{"compound": "NaTlSrF6", "space_group": "P42nm", "method": "ML-r2SCAN shifted to the HSE06 gap", "refractive index at 589 nm (along c)": 1.5}
{"compound": "GePt2Zn2", "space_group": "Fddd", "method": "ML-DFT (r2SCAN)", "interband ε2 (0.5 eV)": 58}